Calculated results with some random noise added

4H-silicon carbide, nearest-neighbor Al_Si–Oᵢ pair by approximate HSE -> transition level below conduction band (-1/-3) 0.29 eV